Learned estimates of DFT results for materials that may not exist (not simulated directly).

Q: What does ML-r²SCAN+rVV10 give for Au(111) on ZrSi2(111) (remark: this method failed a lab check)?
A: The work of separation is 2.21 J/m^2.

Task: estimate the ML-r²SCAN+rVV10 result for Co(0001) on Mo2C(101) (ζ-Fe2N structure) (remark: this method failed a lab check).
Answer: work of separation 4.00 J/m^2

Task: estimate the ML-r²SCAN+rVV10 result for Mg(0001) on Sc-ended ScB2(0001) (aluminium diboride structure) (remark: this method failed a lab check).
Answer: work of separation 1.92 J/m^2

Q: What does ML-r²SCAN+rVV10 give for La(111) on Mo-terminated Mo3Si(110) (remark: this method failed a lab check)?
A: The work of separation is 3.21 J/m^2.

Q: What does ML-r²SCAN+rVV10 give for Re(0001) on Ti-ended Ti5Si3(0001) (Mn5Si3 structure) (remark: this method failed a lab check)?
A: The work of separation is 4.13 J/m^2.

Task: estimate the ML-r²SCAN+rVV10 result for Al(111) on W-ended W2B(001) (CuAl2 structure) (remark: this method failed a lab check).
Answer: work of separation 4.16 J/m^2

Q: What does ML-r²SCAN+rVV10 give for Be(0001) on rock salt-structured TaN(001) (remark: this method failed a lab check)?
A: The work of separation is 2.63 J/m^2.

Q: What does ML-r²SCAN+rVV10 give for Ga(010) on Al2O3(11−20) (corundum structure) (remark: this method failed a lab check)?
A: The work of separation is 0.91 J/m^2.

Q: What does ML-r²SCAN+rVV10 give for Os(0001) on ZnO(10−10) (remark: this method failed a lab check)?
A: The work of separation is 1.87 J/m^2.

Q: What does ML-r²SCAN+rVV10 give for Cd(0001) on Ta-terminated TaB2(0001) (remark: this method failed a lab check)?
A: The work of separation is 2.90 J/m^2.

Task: estimate the ML-r²SCAN+rVV10 result for Ce(111) on NiSi(111) (remark: this method failed a lab check).
Answer: work of separation 3.45 J/m^2

Task: estimate the ML-r²SCAN+rVV10 result for In(101) on N-terminated Ti3AlN(111) (remark: this method failed a lab check).
Answer: work of separation 1.68 J/m^2